Machine-learning estimates, not calculations

I41/amd Zr9S2(001) on Pm-3n W(100) was studied in ML-predicted r²SCAN+rVV10, where its work of interfacial separation equals 4.91 J m-2.
Within ML-predicted r²SCAN+rVV10, Co2MnGa(100)/NiAl(110) is found to have a work of interfacial separation of 4.03 J m-2.
Within ML-predicted r²SCAN+rVV10, Hf5Te4(110)/Pd4S(100) is found to have a work of interfacial separation of 2.49 J m-2.
Within ML-predicted r²SCAN+rVV10, CdSnAs2(101)/AgGaTe2(101) is found to have a work of interfacial separation of 0.73 J m-2.
a W(110) coating on Si-terminated RuSi(111) (caesium chloride structure) was studied in ML-predicted r²SCAN+rVV10 (remark: this method has passed no lab check, and failed one on pairs that react), where its work of separation (WoS) equals 4.38 J m-2.
Within ML-predicted r²SCAN+rVV10, Cmc21 Ca3Ti2O7(100) on Pm-3m LaAlO3(110) is found to have a work of interfacial separation of 1.14 J m-2.
Within ML-predicted r²SCAN+rVV10, ZrTe(10-10)/Y2BiO2(101) is found to have a work of interfacial separation of 0.75 J m-2.
Within ML-predicted r²SCAN+rVV10, Fm-3m NaF(100) on P63mc BeO(10-10) is found to have a work of interfacial separation of 0.62 J m-2.
RbN3(101)/SnO2(100) was studied in ML-predicted r²SCAN+rVV10, where its work of interfacial separation equals 0.68 J m-2.
a Li(110) coating on HfO2(101) (tetragonal zirconia structure) was studied in ML-predicted r²SCAN+rVV10 (remark: this method failed a lab check: a work of adhesion's change between two substrates), where its work of separation (WoS) equals 1.36 J m-2.
Ti(0001) on KTaO3(110) (cubic perovskite structure) was studied in ML-predicted r²SCAN+rVV10 (remark: this method failed a lab check: a work of adhesion's change between two substrates), where its work of separation (WoS) equals 2.38 J m-2.
Within ML-predicted r²SCAN+rVV10, V3B2(100)/TiS2(0001) (remark: this method failed a lab check: work of separation) is found to have a work of interfacial separation of 2.67 J m-2.
C2/c Ta6S(10-1) on I4/mcm CoSn2(101) was studied in ML-predicted r²SCAN+rVV10, where its work of interfacial separation equals 2.77 J m-2.
Within ML-predicted r²SCAN+rVV10, a Fe(110) coating on Nb2O5(111) (B-type pentoxide structure) (remark: this method failed a lab check: a work of adhesion's change between two substrates) is found to have a work of separation (WoS) of 1.61 J m-2.
cubic CdS(100)/orthorhombic SrZrO3(010) was studied in ML-predicted r²SCAN+rVV10, where its work of interfacial separation equals 1.1 J m-2.
YPt2(110)/TiSe2(0001) was studied in ML-predicted r²SCAN+rVV10, where its work of interfacial separation equals 1.38 J m-2.
Within ML-predicted r²SCAN+rVV10, ZnAl2S4(100)/Rb2O(110) is found to have a work of interfacial separation of 1.17 J m-2.
Within ML-predicted r²SCAN+rVV10, Si(110)/Sb2S3(100) is found to have a work of interfacial separation of 1.44 J m-2.
Within ML-predicted r²SCAN+rVV10, SrTl(100)/CuAl2(110) is found to have a work of interfacial separation of 1.82 J m-2.
Within ML-predicted r²SCAN+rVV10, P4/nmm InBi(001) on Fm-3m ThN(100) is found to have a work of interfacial separation of 1.17 J m-2.
Within ML-predicted r²SCAN+rVV10, P6/mmm ZrB2(10-11) on C2/m CoGe(001) is found to have a work of interfacial separation of 3.88 J m-2.
Within ML-predicted r²SCAN+rVV10, Pt3Si(10-1)/NaCl(110) (remark: this method failed a lab check: work of separation) is found to have a work of interfacial separation of 0.73 J m-2.
Al(100)/Ta2Si(112) was studied in ML-predicted r²SCAN+rVV10, where its work of interfacial separation equals 3.31 J m-2.
Within ML-predicted r²SCAN+rVV10, Co2Al9(001)/ZnIn2Te4(100) (remark: this method failed a lab check: work of separation) is found to have a work of interfacial separation of 1.01 J m-2.
Ti3AlN(100)/Rh(100) was studied in ML-predicted r²SCAN+rVV10, where its work of interfacial separation equals 5.14 J m-2.
Within ML-predicted r²SCAN+rVV10, TiIr3(110)/KrF2(101) (remark: this method failed a lab check: work of separation) is found to have a work of interfacial separation of 4.59 J m-2.
Within ML-predicted r²SCAN+rVV10, Sr3SiO(010)/AlF3(01-12) is found to have a work of interfacial separation of 1.44 J m-2.
Within ML-predicted r²SCAN+rVV10, cubic La(110)/Mo3Si(100) is found to have a work of interfacial separation of 3.09 J m-2.
Within ML-predicted r²SCAN+rVV10, a Ce(001) coating on MgTiO3(10−14) (ilmenite structure) (remark: this method failed a lab check: a work of adhesion's change between two substrates) is found to have a work of separation (WoS) of 1.69 J m-2.
Pbcn Mo2C(111) on F-43m InSb(110) was studied in ML-predicted r²SCAN+rVV10 (remark: this method failed a lab check: work of separation), where its work of interfacial separation equals 2.22 J m-2.
Within ML-predicted r²SCAN+rVV10, ThNi2(10-10)/AgInSe2(101) (remark: this method failed a lab check: work of separation) is found to have a work of interfacial separation of 2.15 J m-2.
Within ML-predicted r²SCAN+rVV10, FePt(001)/GaSb(100) (remark: this method failed a lab check: work of separation) is found to have a work of interfacial separation of 3.02 J m-2.